Calculated results with some random noise added

At the approximate HSE06 level, the Y_Hf substitutional defect next to C occupying one O site in polar orthorhombic HfO2 shows a fixed-charge binding energy for C_O(0) + Y_Hf(-1) → C_O–Y_Hf(-1) of -0.08 eV.

At the approximate HSE06 level, the nearest-neighbour pair of Cl substituting for C and one Ti atom in place of a host Si atom in 4H-SiC shows an equilibrium binding energy at the conduction band's bottom of 0.71 eV.

According to approximate HSE06, Zn at a site normally held by Al as a nearest neighbour of a vacancy left by a missing Al atom in wurtzite AlN (remark: Zn_Al–v_Al(+1) can rearrange into a lower defect; Zn_Al–v_Al can rearrange into a lower defect; v_Al can rearrange into a lower defect) has a binding energy (positive if they attract) (Zn_Al(0) + v_Al(+1) → Zn_Al–v_Al(+1)) of -0.09 eV.

At the approximate HSE06 level, a nearest-neighbor pair of silicon substituting for gallium and a Mg_Ga substitution in β-Ga2O3 shows a binding energy (positive if they attract) (between neutral defects) of 4.16 eV.